formula, space group, method, real part of the refractive index
strontium pyroniobate, Cmcm, "ML-r2SCAN, of the electrons alone, at long wavelengths", 2.12
C2SnO5, Cmcm, ML-DFT-HSE06, 1.72
La3O3Se, R-3, "ML-r2SCAN, of the electrons alone, at long wavelengths", 2.81
Cu2MgSiSe2S2, Pmn21, "ML-r2SCAN, of the electrons alone, at long wavelengths", 2.57
Rb2Zn3Te4 (rubidium zinc telluride), P1, "ML-r2SCAN, of the electrons alone, at long wavelengths", 2.40
BePbN2 (beryllium lead nitride), Pna21, ML-DFT-r2SCAN, 2.97
CuCoVO6 (copper cobalt vanadium oxide), P21, "ML-r2SCANh, of the electrons alone, at long wavelengths", 3.36
Sr2YVO6, C2/m, ML-DFT-HSE06, 2.15